Wherever a method is named below, the value is a machine-learned estimate of what it would give, not a calculation or measurement. Some random noise has been added.

Estimated binding energy (positive if they attract) (between neutral defects) for the (As_Ga–Sr_Ga) defect complex in alpha-gallium nitride (ML-estimated DFT-HSE06): about 3.2 eV.
Note that the ML-estimated DFT-HSE06 pair binding energy (isolated defects minus complex) for neutral defects for the nitrogen–nitrogen complex (N_i–N_O) in wurtzite beryllia is 3.82 eV.
Method: ML-estimated DFT-HSE06; property: binding energy (positive if they attract) (between neutral defects); structure: a complex of vanadium in an interstitial position and substitutional P on the Al site in 2H-AlN; value: 0.7 eV.
The entry for N on Se's site next to interstitial Cu in zinc-blende ZnSe (F-43m) records the ML-estimated DFT-HSE06 complex binding energy for neutral pair from neutral constituents (> 0 is attractive) as about 2.6 eV.
As for an empty S lattice site and vanadium at a site normally held by W on neighbouring sites in 1L-WS2, the pair binding strength (energy by which the neutral pair lies below its separate neutral constituents) with ML-estimated DFT-HSE06 comes out at 0.68 eV.
The ML-estimated DFT-HSE06 result for the complex binding energy (neutral pair from neutral constituents, positive means attraction) of the Bi_C–Ba_Si complex in 3C-silicon carbide (No. 216) is 1.3 eV.
Note that the ML-estimated DFT-HSE06 binding energy (positive if they attract) (between neutral defects) for a defect pair of a selenium atom occupying a sulfur lattice site and a vanadium atom occupying a molybdenum lattice site in molybdenite (MoS₂) (P6₃/mmc) is -0.08 eV.
Here the binding energy of the complex (> 0 is attractive) for neutral defects for interstitial B next to interstitial O in zinc-blende AlAs (F-43m) is given by ML-estimated DFT-HSE06 as 3.2 eV.
Applied to Au on Si's site next to Na on Hf's site in HfSiO4 (I41/amd), ML-estimated DFT-HSE06 gives the association energy (neutral pair from neutral constituents, energy cost of separating the pair) as 1.2 eV.
